La2IrAg (space group Pnma) | ML-r2SCAN | Im ε_inter at ħω = 2 eV 15.1
Ca2Ga6O11 (space group Pnnm) | ML-r²SCAN shifted to the HSE06 gap | real part of the complex refractive index at 589 nm 1.84
DyNbO4 (space group C2/c) | ML-r2SCAN | effective longitudinal optical phonon frequency 67.4 meV
Ba7Al(SiO3)6 (space group R-3) | ML-r2SCAN | elastic tensor component C13 55 GPa